InYTe is characterized by an ML-estimated Debye temperature θ_D of 129 K. Actually the ML-estimated work function Φ of EuO4Y2 [Pnma] is 2.89 eV. The ML-estimated bulk modulus K of Rh12Ru4Lu is of order 187 GPa. In contrast, C5H2Br2NO has an ML-estimated volume per atom of 14.53 Å³/atom. DySbPd is known to have a room-temperature ML-estimated total thermal conductivity of 2.7 W/(m K). Similarly, the ML-estimated fundamental band gap of EuB2Te4 is 1.28 eV. Does anyone have the ML-estimated bulk modulus of La2Te3O12 handy?
It's 72 GPa. The standard ML-estimated Debye temperature Θ_D of ZnPtDy is 215 K.